Approximate values from a learned model for possibly hypothetical materials:

ML-r²SCAN gives monoclinic BeAl₂HfN₄ (010) (space group Pc, #7) an E_surf of 1.82 J/m². ML-r2SCAN+rVV10 predicts that amorphous La79Si18Al3 oxide (remark: a learned potential made the glass) has a modulus of elasticity of 79 GPa. ML-r2SCAN+rVV10 predicts that the Rh(111)/monolayer Bi₂Se₃ contact has a rigid work of separation of 1.67 J/m². ML-r2SCAN+rVV10 predicts that a bilayer of InSCl (remark: this method failed a lab check) has a work of separation of 0.210 J/m².